Estimates, from a fitted model

For each compound: ML-estimated elastic stiffness constant C44 [GPa]; ML-estimated formation energy [eV atom⁻¹]; ML-estimated highest optical phonon frequency [cm⁻¹]; ML-estimated total thermal conductivity [W/(m K)]; ML-estimated average volume per atom [Å³]
W5GeB2 173 -0.20 557 19.7 12.70
trigonal O6Tb2Te (P321, #150) 63 -2.8 758 3.04 13.31
Fe0.8Mn0.2 129 0.01 295 27.9 12.05
Ge2Mo5I 69 -0.13 312 13.0 17.05
La0.85Ce0.15 16.4 -0.03 134 8.7 37.1
BaCa9Al6PdO21 59 -3.2 834 2.32 13.41
Ba0.1Ca0.9O 72 -3.2 438 6.5 14.67
Ti0.85Ni1.15 40.2 -0.38 315 7.3 13.13
Ge2RuS6 15.4 -0.43 436 5.4 21.8
Lu2Sr2TiO7 78 -3.6 740 2.12 13.46
B0.95Ga0.05P 172 -0.53 809 148 12.20
Cd3Sn2S5 19.9 -0.58 285 0.84 22.9
InSb2As3 27.7 -0.07 212 1.99 25.6
Cs2AgLaBr6 6.1 -1.9 183 0.326 36.9
Al0.69Sc0.31N 110 -1.7 790 11.4 11.17
cubic ZrAlCo (Fm-3m, #225) 89 -0.55 356 11.2 15.84